Surrogate-model predictions

* scheelite-type SrZnF₄(101)/trigonal SnSe₂(0001) interface: surrogate r²SCAN+rVV10 work of separation 0.28 J/m²